Surrogate-model predictions

crystal & case & method & remark & result \\
\hline
3C-SiC & one B atom in place of a host C atom in the first coordination shell of the Cu_C substitutional defect & estimated HSE06 & shallow levels aren't counted & +2/+1 level, VBM-referenced 0.15 eV \\
monoclinic HfO2 & N occupying one O site next to an extra N atom between lattice sites & surrogate HSE06 & shallow levels aren't counted & transition level above valence band (0/-2) 3.35 eV \\
α-Al2O3 & Zn on Al's site next to interstitial Na & ML-estimated HSE06 & shallow levels aren't counted & (+2/+1) level measured from the valence band maximum 0.21 eV \\
B1 MgO & complex of a Li_Mg substitution and a Cr_i interstitial & ML-estimated HSE06 & shallow levels aren't counted & ε(+2/+1) above the valence band maximum 2.27 eV \\